Predictions of a model fitted to DFT for real and hypothetical materials (not calculations).

compound & symmetry & functional & electronic band gap at the r2SCAN level without SOC [eV] \\
\hline
AsK₉P₁₀Sc₄ & P2₁/m & ML-r²SCAN & 1.01 \\
Br₄Cl₂Rb₂S & I4/mmm & ML-r²SCAN & 1.72 \\
potassium lanthanum oxide (K₂La₄O₇) & P3̄1m & ML-r²SCAN & 3.86 \\
Cs6Ag3AuF10 & R3 & ML-r²SCAN & 2.64 \\
K4CdMgSn2 & C2/m & ML-r²SCAN & 0.35 \\
C₂O₂Te & C2/c & ML-r²SCAN & 1.58 \\
gallium scandium sulfide (GaScS₃) & P6₃/mmc & ML-r²SCAN & 1.19 \\
ordered AgInTe₁.₅Se₀.₅ & C2 & ML-r²SCAN & 0.51 \\
francium potassium fluoride (FrK₅F₆) & C2/m & ML-r²SCAN & 6.28 \\
calcium lead arsenide (CaPb₂As₂) & R3̄m & ML-r²SCAN & 0.15 \\
Ga3Sb3Ru2O17 & C2/m & ML-r²SCAN & 0.84 \\
HfHF3 & Ima2 & ML-r²SCAN & 6.01 \\
Cs7Sr7V8S30 & P-1 & ML-r²SCAN & 0.54 \\
GeKO₃Rb & C2/c & ML-r²SCAN & 3.76 \\
B₂In₂O₇Sr & Cmcm & ML-r²SCAN & 3.29 \\
CoGdO3 & P63/mmc & ML-r²SCAN & 1.20 \\